{"compound": "crystalline TiAlC2/a-ZrO2 stack, interfacial oxygen 7 nm⁻²", "method": "ML-r²SCAN", "remark": "a learned potential made the glass; this method failed a lab check", "effective work function [eV]": 4.32}
{"compound": "CaTa/a-ZrO2 stack", "method": "ML-r²SCAN", "remark": "a learned potential made the glass; this method failed a lab check", "effective work function [eV]": 3.54}
{"compound": "Ta3Mo on amorphous Al2O3", "method": "ML-r²SCAN", "remark": "a learned potential made the glass; this method failed a lab check", "effective work function [eV]": 3.90}
{"compound": "Ni3V/a-HfO2 stack", "method": "ML-r²SCAN", "remark": "a learned potential made the glass; this method failed a lab check", "effective work function [eV]": 4.19}